Surrogate-model predictions

- diamond cubic Si, S_Si-Cr_i complex: ML-estimated HSE06 binding energy (positive if they attract) (Fermi level at the conduction band's bottom) 1.4 eV
- cubic Y2O3 [Ia-3], H at an interstitial site paired with a single Li atom replacing Y at nearest-neighbour distance: surrogate HSE06 binding energy of the 0 complex 1.01 eV